According to ML-r²SCAN, C17H14N4P (space group P21) has a r2SCAN gap without SOC of 2.33 eV.
At the ML-r²SCAN+U and HSE06 level, MnAgKO2 (space group C2/m) shows an ionic permittivity of 4.43.
According to ML-r²SCAN+U, Ni4GeP2O12 (space group P-1) has a predicted ∂E_g/∂(ln V) of -0.64 eV.
At the ML-r²SCAN level, InIr2La2 (space group P4/mbm) shows a net spin moment of 0.000 Bohr magnetons per atom.
According to ML-r²SCAN, Ga8Zn4Nd (space group I4/mmm) has a free-carrier plasma energy without interband screening of 6.43 eV.
According to ML-r²SCAN, SnRuRh2 (space group Fm-3m) has a J_s of 0.292 T.
At the ML-r²SCAN level, Fe2GaCrNb6U2 (space group P4/mmm) shows an interband ε_2 at 0.5 eV of 107.
At the ML-r²SCAN level, Ga2Sc2Mg4Y3Ca3 (space group P-4m2) shows a volume-normalised absorption cross-section of a small spherical particle in water over 700–1350 nm of 6.15 μm²/μm³.